These calculated values have been blurred a little, so none is exact.

Modelling Mg migration by the vacancy mechanism in Ag (Fm-3m, fcc, on Ag's site, paired with a vacancy of Ag) with approximate r2SCAN, one finds that the impurity-vacancy binding energy (positive for attraction) is 0.0 eV.
With approximate r2SCAN (Ansatz, relaxing), the grain boundary segregation energy per defect for Ru (10-13) GB with C_i (site 2) + S_Ru (tight site) is about -0.5 eV.
The short answer is that the approximate r2SCAN+rVV10 with HSE06 band edges VBO (HfS2 relative to GeH) for 1L-GeH/1L-HfS2 (remark: unreliable, as it has next to no gap; this method failed a lab check: barrier for holes) is about -1.3 eV.
For reference, the approximate r2SCAN W_sep (unrelaxed) for a-Al2O3 with a crystalline WZrN2 metal gate, with 7 interfacial O atoms per nm² (remark: a learned potential made the glass) is about 3.96 J/m2.
For the Mg_{Si}-V_{O} complex in alpha-quartz SiO2, approximate HSE06 gives the association energy for (Mg_{Si}–V_{O}) (q = -2) formed from Mg_{Si} (q = -2) + V_{O} (q = 0) (> 0 is attractive) as about 0.6 eV.
The approximate HSE06 data give the association energy for neutral defects (> 0 is attractive) for the B_{Si}-V_{O} complex in hafnon (HfSiO4) as about 3.8 eV.
For the CBO (PtSe2 relative to arsenene) for PtSe2 on arsenene, the approximate r2SCAN+rVV10 with HSE06 band edges value is about -0.3 eV.
The entry for F on O's site next to a vacancy of Hf in HfSiO4 (I41/amd) records the approximate r2SCAN energy of the lowest-lying structure found with net charge -3 and pair distance 4.04 Å, referenced to the closest pair as about 1.58 eV.
The (+2/0) defect level above the top of the valence band obtained with approximate PBE0 for the V_{Hf}-V_{O} complex in hafnon (HfSiO4) (remark: the host may rearrange around v_Hf–v_O(+2)) is 1.43 eV.
In approximate r2SCAN, the substitutional impurity energy on the gallium site in the second atomic plane of GaAs, referenced to the principal interface site associated with B_Ga or B_In at the In0.5Ga0.5P/GaAs(001) interface (1.56×10¹⁴ per cm²) is 0.1 eV.
The approximate r2SCAN+rVV10 with HSE06 band edges functional places the p-type SBH for Pd3Sn(111)/LaGaO3(110) (remark: this method failed a lab check: a barrier's change between two metals on one substrate) at about 2.34 eV.
Estimated CBO (Al0.125Ga0.875As0.375Sb0.625 relative to In0.3125Ga0.6875As0.75Sb0.25) for In0.3125Ga0.6875As0.75Sb0.25/Al0.125Ga0.875As0.375Sb0.625 (substrate: InP(001)) (approximate HSE06+SOC): 0.8 eV.
This section concerns the Ga_{Ge}-Sb_{Ge} complex in diamond-cubic Ge (Fd-3m), whose energy of the lowest-lying structure found with net charge 0 and pair distance 5.68 Å, referenced to the closest pair in approximate r2SCAN is 0.22 eV.
Modelling the palladium–vacancy pair moving on the titanium sublattice in Ti (P63/mmc, hcp) with approximate r2SCAN, one finds that the diffusion activation energy is about 3.2 eV.
Going by approximate r2SCAN, the upper bound on the 3D migration barrier for arsenic hopping between interstitial positions in Ge1 O2 (P3121, α-quartz, triply positive) should be 0.8 eV.
For InxAl1−xP (x = 0.5)/In0.0625Al0.9375As0.9375P0.0625 (substrate: GaAs(110)), the approximate HSE06+SOC CBO (In0.0625Al0.9375As0.9375P0.0625 relative to In0.5Al0.5P) is -0.02 eV.
